Output of a DFT surrogate for real and hypothetical materials (not calculations):

Compound	Space group	System	Theory	Result
HfTa2Ga2	P4/mbm	neutral Vac_Hf, at the Hf-rich extreme	ML-DFT (r2SCAN)	E_form 3.82 eV
Sr2InAlO5(110) slab	Pbcm	-	ML-DFT (r2SCAN)	specific surface energy 1.26 J m-2